Values estimated by a neural network for known or invented materials (not simulated directly)

We ran ML-r²SCAN on Mo1 Si1 W2 in P4/nmm, #129 and found that its ΔH_f is -0.14 eV atom⁻¹.
When a dilute N solute in W in Pm-3n is calculated with ML-r²SCAN, the impurity solution energy relative to its pure element is 1.70 eV.